Surrogate-model predictions:

Compound & Symmetry & Functional & Result \\
\hline
Ru2ZrGa & Fm-3m & ML-r2SCAN & reflectivity at the dip wavelength 43 % \\
Si2Cu3O2(NO3)2(SeO3)2 & Cmc21 & ML-r²SCAN+rVV10 & vibrational contribution to the free energy at 298 K 60 meV atom⁻¹ \\
Ca3Sc3PdPtS2 & P3m1 & ML-r2SCAN & density ρ 4.6 g/cm³ \\
TiMn4Te8Pd3 & R3m & ML-r²SCAN+rVV10 & spin-orbit-corrected formation energy per atom -0.5 eV per atom \\
intermetallic LaMg$_2$Ni$_9$ & R$\bar{3}$m, No. 166 & ML-r2SCAN & single-crystal elastic constant C11 229 GPa \\
ORhAs & P4/nmm, No. 129 & ML-r2SCAN & maximum plasma frequency 3.4 eV \\
rubidium niobium selenide (Rb$_3$NbSe$_4$) & P$\bar{4}$3m, No. 215 & ML-r²SCAN+rVV10 & electron DOS effective mass 2.5 mₑ \\
lanthanum copper nickel germanide (La$_6$CuNi$_2$Ge$_6$) & P$\bar{3}$1c, No. 163 & ML-r2SCAN & largest atomic magnetic moment 0.15 μB \\